crystal  space group  system  functional  result
orthorhombic MnTi4GeO12  #65  -  ML-r2SCAN+U+rVV10 and PBEsol+U  ε∞ 7.88
W3Fe7  Amm2  (111) surface  ML-DFT (r2SCAN)  surface energy 2.90 J m-2